## glassy 52.5TiO<sub>2</sub>–21.2Y<sub>2</sub>O<sub>3</sub>–22.5WO<sub>3</sub>–3.8Ta<sub>2</sub>O<sub>5</sub> (mol%)
ML-r²SCAN+rVV10 results
remark: a learned potential made the glass
density ρ: 5.4 g/cm^3